Estimates, from a fitted model

For each compound: ML-estimated elastic constant C44 [GPa]; ML-estimated volume per atom [Å³]; ML-estimated formation enthalpy [eV/atom]; ML-estimated bulk modulus [GPa]; ML-estimated melting temperature [kelvins]
rubidium copper trifluoride (RbCuF₃): 28.0 14.40 -2.39 49 1055
BrO₂: 9.8 16.92 0.04 16 354
La2Ni4O7: 57 11.94 -2.18 140 1905
Mn₂Li₃Ni₃F₁₇: 39.1 10.85 -2.56 57 966
Ho₂Ti₂Se₇: 24.8 22.7 -1.59 62 1493
Co₂ZnAu: 88 13.26 -0.06 170 1270
Si₂.₉₅Ge₀.₀₅N₃.₇₁O₀.₂₂: 111 11.14 -1.32 230 2198
CaH₁.₂₅Rb₀.₇₅O₂: 12.5 14.37 -2.16 36 1084
scandium bromide (ScBr₃): 6.5 30.5 -1.99 15 1009
cobalt(II) telluride (CoTe): 44.4 17.90 -0.20 80 1293
AlN₀.₉₉O₀.₀₁: 123 10.37 -1.66 210 2911
platinum diboride (PtB₂): 96 9.63 -0.08 270 1660
Y₂H₉N₅: 24.3 9.22 -0.64 43 793
V₀.₈Co₀.₂: 66 13.05 -0.12 180 1601
WMn₂: 120 12.79 0.00 230 2015
Cu₁₂As₅: 27.4 13.79 -0.04 110 1063
Yb₆TmVO₁₃: 68 13.12 -3.61 150 2279
Ni₂.₉₂₅Sr₀.₀₈₁Mg₀.₀₆₉Fe₀.₁₉Al₁.₇₁Si₃O₁₂ (Ia3̄d): 103 9.40 -2.64 190 1835
B0.62Mo0.38: 209 9.15 -0.50 310 2761
Co₅I₃O₁₂F: 30.5 13.48 -1.03 68 1135
La₃CoO₆: 50 14.79 -3.15 120 2108
CoAl5: 65 15.27 -0.29 110 1163
Zn2Cr2NiTe2S4: 26.3 19.77 -0.68 61 1250
Mg₀.₉₇Mn₀.₀₃O₂H₂: 22.2 8.18 -1.90 41 1000